{"compound": "Ti7Fe2Mo2", "space_group": "Cmmm", "system": "(100) surface", "method": "ML-r2SCAN meta-GGA", "tensile surface stress averaged over directions [N/m]": 1.52}
{"compound": "CrF(SF4)", "space_group": "P-1", "method": "ML-r2SCAN meta-GGA", "vibrational free energy (50 K) [meV/atom]": 60.6}
{"compound": "MnNiGe", "space_group": "Cmmm", "method": "ML-r2SCAN meta-GGA", "vibrational free energy (600 K) [meV/atom]": -142}
{"compound": "Ba2Au4InAs3", "space_group": "P-4m2", "method": "ML-r2SCAN meta-GGA", "resistivity times mean free path [×10⁻¹⁶ Ω m²]": 24.0}
{"compound": "Sr6AgSb6Pd3Ru2", "space_group": "Cm", "method": "ML-r2SCAN meta-GGA", "states at Fermi level with spin-orbit coupling [per eV per atom]": 0.444}
{"compound": "Y2Hf3CN4", "space_group": "R-3m", "method": "ML-r2SCAN meta-GGA", "Young's modulus [GPa]": 404}
{"compound": "RbF (100)/GaP (110) heterojunction", "method": "ML-r²SCAN+rVV10 with HSE06 band edges", "conduction offset (film less substrate) [eV]": 2.73}
{"compound": "V5Cr4Cu", "space_group": "P4/mmm", "method": "ML-r2SCAN meta-GGA", "spin polarisation of current [%]": -13}
{"compound": "TiPd3Pt4", "space_group": "I4/mmm", "method": "ML-r2SCAN meta-GGA", "remark": "probably metallic, and in good metals electrons carry most of the heat", "minimum lattice thermal conductivity [W/(m K)]": 0.825}
{"compound": "KHgBr3", "space_group": "P3121", "method": "ML-r²SCAN+rVV10 shifted to the HSE06 gap", "refractive index at 589 nm (across c)": 2.05}
{"compound": "Y3BiO7", "space_group": "Cmcm", "system": "(111) surface, from the bulk band edges", "method": "ML-r2SCAN meta-GGA", "electron affinity [eV]": 4.51}
{"compound": "RbCuHfSe2S", "space_group": "Cmcm", "method": "ML-r²SCAN shifted to the HSE06 gap", "refractive index at 589 nm": 3.02}
{"compound": "Sr2RuTiO6", "space_group": "P21/c", "method": "ML-r2SCAN meta-GGA", "lead of parallel spins over the best other order [meV per magnetic atom]": 13}
{"compound": "ZnRuCl2F4", "space_group": "P-1", "system": "at 300 K", "method": "ML-r2SCAN meta-GGA", "frequency below which heat is carried (90%) [cm-1]": 123}
{"compound": "YSc5As6", "space_group": "C2/m", "method": "ML-r2SCAN meta-GGA", "reflectance (633 nm) [%]": 42.2}
{"compound": "Ca11SnSb9", "space_group": "Iba2", "method": "ML-r²SCAN+rVV10", "unscreened plasma energy of free electrons [eV]": 1.34}
{"compound": "GaMnF5", "space_group": "P-1", "method": "ML-PBEsol+U", "reflectance below the gap": 0.0420}
{"compound": "Lu3NiPd5", "space_group": "P-62m", "method": "ML-r2SCAN meta-GGA", "bulk over shear modulus": 3.02}
{"compound": "MgTcPt2", "space_group": "P4/mmm", "method": "ML-r2SCAN meta-GGA", "interband ε2 (2 eV)": 28.3}
{"compound": "Co4ScAl5", "space_group": "P4/mmm", "method": "ML-r2SCAN meta-GGA", "universal anisotropy index": 0.56}
{"compound": "LaCo2As2", "space_group": "I4/mmm", "method": "ML-r2SCAN meta-GGA", "resistivity times mean free path along best axis [×10⁻¹⁶ Ω m²]": 13.0}
{"compound": "KSCN", "space_group": "Pnma", "method": "ML-r²SCAN+rVV10", "electron density of states mass [m_e]": 2.07}
{"compound": "AlB3O6", "space_group": "C2/m", "method": "ML-r²SCAN+rVV10", "density [g/cm³]": 2.79}
{"compound": "Ca3Pb2O7", "space_group": "Cmcm", "method": "ML-DD-r²SCANH with spin-orbit coupling", "excess of the least direct gap over the band gap by DD-r2SCANH [eV]": 0.136}